Machine-learning estimates, not calculations

ML-predicted r²SCAN+rVV10 predicts that β-Mo₂N(001) on trigonal Ag₂BaS₂(101̄1) (remark: this method failed a lab check: work of separation) has a W_sep of 1.34 J/m2.
ML-predicted r²SCAN+rVV10 gives antifluorite Rh₂P(100) on hexagonal TaB₂(0001) a W_sep of 6.09 J/m2.
ML-predicted r²SCAN+rVV10 gives tetragonal LaOF(101) on hexagonal PbI₂(0001) a W_sep of 0.23 J/m2.
ML-predicted r²SCAN+rVV10 gives cubic HfB₁₂(110) on TaN(101̄0) (P6̄2m) a W_sep of 4.32 J/m2.
ML-predicted r²SCAN+rVV10 gives orthorhombic IrSi(011) on cubic AlP(100) (remark: this method failed a lab check: work of separation) a W_sep of 2.17 J/m2.
ML-predicted r²SCAN+rVV10 gives TiSi₂(001) (Cmcm) on PbFCl-type NdSF(001) (remark: this method failed a lab check: work of separation) a W_sep of 0.95 J/m2.
ML-predicted r²SCAN+rVV10 gives Fd-3m SrPd2(111) on Pm-3m TiIr3(111) a W_sep of 3.02 J/m2.
ML-predicted r²SCAN+rVV10 gives trigonal ZrTe₂(0001) on rhombohedral BaSiF₆(112̄0) (remark: this method failed a lab check: work of separation) a W_sep of 0.19 J/m2.
ML-predicted r²SCAN+rVV10 gives cubic V₃Si(110) on tetragonal Ti₅Si₄(101) a W_sep of 4.67 J/m2.
ML-predicted r²SCAN+rVV10 predicts that P63/mmc Ti(0001) on I41/amd WB(112) has a W_sep of 5.15 J/m2.
ML-predicted r²SCAN+rVV10 predicts that hexagonal LaCu₂(0001) on hexagonal Mg(0001) has a W_sep of 2.01 J/m2.
ML-predicted r²SCAN+rVV10 predicts that tetragonal WB(112) on bcc W(100) has a W_sep of 6.11 J/m2.
ML-predicted r²SCAN+rVV10 gives hexagonal Sc₅Si₃(0001) on WC-type ZrTe(112̄0) a W_sep of 2.19 J/m2.
ML-predicted r²SCAN+rVV10 predicts that Pm-3m NbRh3(100) on Fm-3m TaC(100) has a W_sep of 3.59 J/m2.
ML-predicted r²SCAN+rVV10 gives hexagonal Tb(0001) on cubic YIr₂(111) a W_sep of 4.05 J/m2.
ML-predicted r²SCAN+rVV10 gives tetragonal TaTe₄(100) on rhombohedral SrNiF₆(101̄0) (remark: this method failed a lab check: work of separation) a W_sep of 0.58 J/m2.
ML-predicted r²SCAN+rVV10 predicts that hexagonal La(0001) on MoSi2-type TaNi₂(001) has a W_sep of 3.57 J/m2.
ML-predicted r²SCAN+rVV10 gives P63/mmc PtSb(10-10) on Cm ScAl3N4(010) [wurtzite (11-20)] (remark: this method failed a lab check: work of separation) a W_sep of 1.07 J/m2.
ML-predicted r²SCAN+rVV10 predicts that cubic V₃Ge(100) on hcp Tl(0001) has a W_sep of 1.75 J/m2.
ML-predicted r²SCAN+rVV10 gives R-3m B(10-11) on P-421m BaSe3(100) a W_sep of 1.97 J/m2.
ML-predicted r²SCAN+rVV10 predicts that half-Heusler LiAlGe(110) on rhombohedral LaSb₅O₁₂(101̄4) has a W_sep of 1.7 J/m2.
ML-predicted r²SCAN+rVV10 predicts that rhombohedral Sb(0001) on rhombohedral Sb₂Te₂Se(0001) (remark: this method failed a lab check: work of separation) has a W_sep of 0.38 J/m2.
ML-predicted r²SCAN+rVV10 gives I4/mmm ZrH2(101) on Pm-3m Ti3InN(100) a W_sep of 2.83 J/m2.
ML-predicted r²SCAN+rVV10 gives tetragonal Nb₅Te₄(110) on tetragonal NbAs(001) a W_sep of 2.46 J/m2.